Machine-learning estimates, not calculations

P-3m1 HfTe2(0001) on P63/mmc Zr(0001) by ML-estimated r²SCAN+rVV10 => work of separation 1.67 J/m²
film of tetragonal BaTiO₃ (210) on ScF₃ (110) by ML-estimated r²SCAN+rVV10 => work of separation 1.57 J/m²